Surrogate-model predictions

{"formula": "Pm-3m SrHg(100) on I4/mmm La2O2Te(101)", "xc": "estimated r²SCAN+rVV10", "remark": "this method failed a lab check: work of separation", "separation work [J/m2]": 0.77}
{"formula": "MgSiAs2(110) [I-42d] on top of CaO(100) [Fm-3m]", "xc": "estimated r²SCAN+rVV10", "separation work [J/m2]": 0.54}
{"formula": "P42/n Hf3Ge(110) on F-43m GaAs(110)", "xc": "estimated r²SCAN+rVV10", "remark": "this method failed a lab check: work of separation", "separation work [J/m2]": 2.98}
{"formula": "Pnma FeB(110) on Cmcm NiB(110)", "xc": "estimated r²SCAN+rVV10", "separation work [J/m2]": 4.33}
{"formula": "CuAl(10-1) [C2/m] on top of BaNbO3(100) [Pm-3m]", "xc": "estimated r²SCAN+rVV10", "separation work [J/m2]": 1.66}
{"formula": "TiRe(110) [Pm-3m] on top of NbIr(110) [P4/mmm]", "xc": "estimated r²SCAN+rVV10", "separation work [J/m2]": 5.56}
{"formula": "Ni(001) bonded to HfC(001)", "xc": "estimated r²SCAN+rVV10", "remark": "this method has passed no lab check, and failed one on pairs that react", "ideal work of separation (W_sep) [J/m2]": 3.25}
{"formula": "Pm-3m TmTl(110) on Pm-3m Sr3BiN(110)", "xc": "estimated r²SCAN+rVV10", "remark": "this method failed a lab check: work of separation", "separation work [J/m2]": 1.13}
{"formula": "Ti5Si4(101) [P41212] on top of Mo3B2(100) [P4/mbm]", "xc": "estimated r²SCAN+rVV10", "separation work [J/m2]": 4.92}
{"formula": "Ru(0001) [P63/mmc] on top of HfSe3(001) [P21/m]", "xc": "estimated r²SCAN+rVV10", "remark": "this method failed a lab check: work of separation", "separation work [J/m2]": 1.71}
{"formula": "AuI(001) [P42/ncm] on top of TiO2(100) [P42/mnm]", "xc": "estimated r²SCAN+rVV10", "separation work [J/m2]": 0.24}
{"formula": "ThTe(110) [Pm-3m] on top of TiRu(100) [Pm-3m]", "xc": "estimated r²SCAN+rVV10", "separation work [J/m2]": 3.47}
{"formula": "Pt2Ge3(001) [Pnma] on top of PdTe2(0001) [P-3m1]", "xc": "estimated r²SCAN+rVV10", "separation work [J/m2]": 1.05}
{"formula": "P4/nmm LaCuOS(102) on R3c BiFeO3(11-20)", "xc": "estimated r²SCAN+rVV10", "separation work [J/m2]": 1.26}
{"formula": "CuAu(101) bonded to Y2SiO5(−111)", "xc": "estimated r²SCAN+rVV10", "remark": "this method failed a lab check: a work of adhesion's change between two substrates", "ideal work of separation (W_sep) [J/m2]": 1.03}
{"formula": "VP(10-10) [P63/mmc] on top of SrSn2As2(0001) [R-3m]", "xc": "estimated r²SCAN+rVV10", "separation work [J/m2]": 0.67}
{"formula": "SiSe2(110) [Ibam] on top of GaN(10-10) [P63mc]", "xc": "estimated r²SCAN+rVV10", "separation work [J/m2]": 0.4}
{"formula": "Pt(111) on Co-ended CoSi(111) (FeSi structure)", "xc": "estimated r²SCAN+rVV10", "remark": "this method has passed no lab check, and failed one on pairs that react", "ideal work of separation (W_sep) [J/m2]": 3.84}
{"formula": "CsAu(100) [Pm-3m] on top of GeTe(11-20) [R3m]", "xc": "estimated r²SCAN+rVV10", "separation work [J/m2]": 0.8}
{"formula": "TaN(10-11) [P-6m2] on top of Ti2GaN(0001) [P63/mmc]", "xc": "estimated r²SCAN+rVV10", "separation work [J/m2]": 4.33}
{"formula": "W2B(101) [I4/mcm] on top of TaN(11-20) [P-6m2]", "xc": "estimated r²SCAN+rVV10", "separation work [J/m2]": 4.76}
{"formula": "P6/mmm ZrB2(11-20) on P-4m2 Si3Ge(110) [diamond structure (100)]", "xc": "estimated r²SCAN+rVV10", "remark": "this method failed a lab check: work of separation", "separation work [J/m2]": 3.11}
{"formula": "PdTe(0001) [P63/mmc] on top of TbMg(110) [Pm-3m]", "xc": "estimated r²SCAN+rVV10", "separation work [J/m2]": 2.74}
{"formula": "V3B2(100) [P4/mbm] on top of SrCN2(01-12) [R-3m]", "xc": "estimated r²SCAN+rVV10", "remark": "this method failed a lab check: work of separation", "separation work [J/m2]": 1.91}